Estimates from a network trained on simulations for real and hypothetical materials

At the ML-r²SCAN+rVV10 level, a-SiNbOxNy (Si:Nb = 82:18, O:N = 49:51) (remark: a learned potential made the glass) shows a mean coordination of the cations of 4.2. At the ML-r²SCAN+rVV10 level, a-HfSiAlOxNy (Hf:Si:Al = 57:29:14, O:N = 50:50) (remark: a learned potential made the glass) shows a mean coordination of the cations of 5.1.